{"compound": "Ca3ZnO4", "space_group": "P2221", "method": "ML-HSE06 hybrid DFT", "ε_s": 13.9}
{"compound": "ZnAl2Te4 (zinc aluminum telluride)", "space_group": "I-42m, #121", "method": "ML-r2SCAN meta-GGA", "ε_s": 9.7}
{"compound": "CsAg2Zr2F11", "space_group": "I4/mmm", "method": "ML-r2SCAN+U and HSE06", "ε_s": 8.8}
{"compound": "C2H14F4O5SZr", "space_group": "P-1, #2", "method": "ML-r2SCAN+rVV10", "ε_s": 5.06}
{"compound": "SrHg2Te3Pd3O18", "space_group": "P1, #1", "method": "ML-r2SCAN and HSE06", "ε_s": 12.0}
{"compound": "AlY(BO3)2", "space_group": "R-3, #148", "method": "ML-r2SCAN0", "ε_s": 9.9}
{"compound": "Hg4SiS6", "space_group": "Cc, #9", "method": "ML-r2SCAN and r2SCAN+rVV10", "ε_s": 20.9}
{"compound": "K2AgSb", "space_group": "Cmcm", "method": "ML-r2SCAN and r2SCAN+rVV10", "ε_s": 10.2}
{"compound": "LaNbO4", "space_group": "P21/c", "method": "ML-r2SCAN meta-GGA", "ε_s": 47.3}
{"compound": "K2BeZnN2", "space_group": "P-1, #2", "method": "ML-r2SCAN and r2SCAN+rVV10", "ε_s": 8.3}
{"compound": "Tl2HfTe3O12", "space_group": "R-3m, #166", "method": "ML-r2SCAN meta-GGA", "ε_s": 23.5}
{"compound": "K2Tl8Al10HfGe9O40", "space_group": "P-4, #81", "method": "ML-HSE06 hybrid DFT", "ε_s": 12.2}
{"compound": "CrGeSbO6", "space_group": "P42nm, #102", "method": "ML-r2SCAN+U and HSE06", "ε_s": 11.0}
{"compound": "AgCrS2 (silver chromium disulfide)", "space_group": "P63/mmc, #194", "method": "ML-r2SCAN meta-GGA", "ε_s": 10.6}
{"compound": "Tl2Fe2Mo3F15", "space_group": "Pnma, #62", "method": "ML-r2SCAN and HSE06", "ε_s": 10.4}
{"compound": "MgGd2O4", "space_group": "Pnma, #62", "method": "ML-r2SCAN+U, with HSE06's ε∞", "ε_s": 18.0}
{"compound": "AgZnInSe3", "space_group": "Cm, #8", "method": "ML-r2SCAN meta-GGA", "ε_s": 10.9}
{"compound": "Zn2V3O8", "space_group": "C2/m", "method": "ML-r2SCAN+U and HSE06", "ε_s": 36.0}
{"compound": "ordered Zn0.45Cd0.25Hg0.3Se0.4S0.6", "space_group": "P31c, #159", "method": "ML-r2SCAN meta-GGA", "ε_s": 12.5}
{"compound": "KBa(CO3)Br", "space_group": "Pmc21", "method": "ML-r2SCAN and HSE06", "ε_s": 7.2}
{"compound": "Ru(CO)2(CN)2", "space_group": "R-3m, #166", "method": "ML-r2SCANh", "ε_s": 4.11}
{"compound": "Hg3W4S8", "space_group": "R3m", "method": "ML-r2SCAN and r2SCAN+rVV10", "ε_s": 12.5}
{"compound": "AcSiVO6", "space_group": "P-1", "method": "ML-HSE06 hybrid DFT", "ε_s": 12.9}
{"compound": "LiBeAs", "space_group": "P4/nmm, #129", "method": "ML-r2SCANh", "ε_s": 14.5}
{"compound": "C19H16ClNO", "space_group": "P-1, #2", "method": "ML-r2SCAN+U and HSE06", "ε_s": 3.83}
{"compound": "Cs3U3Ni2W3O21", "space_group": "Pbca", "method": "ML-r2SCAN+U, with HSE06's ε∞", "ε_s": 13.7}
{"compound": "VAg3Ge2Sb2Se9", "space_group": "C2/c, #15", "method": "ML-r2SCAN meta-GGA", "ε_s": 34.1}
{"compound": "RbPrZnSe3", "space_group": "Cmcm, #63", "method": "ML-r2SCAN meta-GGA", "ε_s": 11.5}
{"compound": "MgZrIrGa", "space_group": "F-43m", "method": "ML-r2SCAN meta-GGA", "ε_s": 37.0}
{"compound": "Ti4Sn3Sb2O18", "space_group": "C2/m, #12", "method": "ML-r2SCAN and r2SCAN+rVV10", "ε_s": 32.4}
{"compound": "Ca2ReO4(AsO4)", "space_group": "C2, #5", "method": "ML-r2SCAN and HSE06", "ε_s": 9.9}
{"compound": "Pb7Zr3O20", "space_group": "Cmmm, #65", "method": "ML-r2SCAN meta-GGA", "ε_s": 22.5}